Estimated by a model fitted to DFT

When the Mo(110)/Ta-terminated TaB₂(0001) (aluminium diboride structure) interface is calculated with ML-r²SCAN+rVV10 (remark: this method has passed no lab check, and failed one on pairs that react), the interfacial work of separation is 5.61 J m⁻². When Pm-3m HfIr3(100) on P63/mmc CuAlO2(10-10) is calculated with ML-r²SCAN+rVV10 (remark: this method failed a lab check: work of separation), the interfacial work of separation is 2.53 J m⁻². When the Y(0001)/CoSi(110) (FeSi structure) interface is calculated with ML-r²SCAN+rVV10 (remark: this method has passed no lab check, and failed one on pairs that react), the interfacial work of separation is 3.51 J m⁻². When I4/mmm MoSi2(001) on I4/mmm TiH2(101) is calculated with ML-r²SCAN+rVV10, the interfacial work of separation is 2.39 J m⁻².